# Values estimated by a neural network

ML PtS2/Zn (0001) | ML-r2SCAN+rVV10 with HSE06 band edges (remark: this method failed a lab check) | n-type barrier height 0.66 eV
monolayer PbI2 on W(110) | ML-r2SCAN+rVV10 with HSE06 band edges (remark: this method failed a lab check) | n-type barrier height 1.06 eV
ML PdSe2/Cu (100) | ML-r2SCAN+rVV10 with HSE06 band edges (remark: this method failed a lab check) | n-type barrier height 0.89 eV
ML WSSe (S side down)/Mo (110) | ML-r2SCAN+rVV10 with HSE06 band edges (remark: this method failed a lab check) | n-type barrier height 0.62 eV
ML phosphorene/NbN (100) | ML-r2SCAN+rVV10 with HSE06 band edges (remark: this method failed a lab check) | n-type barrier height 0.16 eV
ML BiOCl/Au (110) | ML-r2SCAN+rVV10 with HSE06 band edges (remark: this method failed a lab check) | n-type barrier height -0.09 eV
ML BiOCl/Y (0001) | ML-r2SCAN+rVV10 with HSE06 band edges (remark: this method failed a lab check) | n-type barrier height 0.33 eV
ML WSi2N4/HfSiS | ML-r2SCAN+rVV10 with HSE06 band edges (remark: this method failed a lab check) | n-type barrier height 1.84 eV
ML PdS2/AuIn2 (111) | ML-r2SCAN+rVV10 with HSE06 band edges (remark: this method failed a lab check) | n-type barrier height 0.48 eV
ML ZrSe2/Zn (10-10) | ML-r2SCAN+rVV10 with HSE06 band edges (remark: this method failed a lab check) | n-type barrier height 0.26 eV
monolayer MoTe2 on Ti3C2Cl2 | ML-r2SCAN+rVV10 with HSE06 band edges (remark: this method failed a lab check) | n-type barrier height 0.88 eV
monolayer Bi2Se3 on ZrSiS | ML-r2SCAN+rVV10 with HSE06 band edges (remark: this method failed a lab check) | n-type barrier height -0.51 eV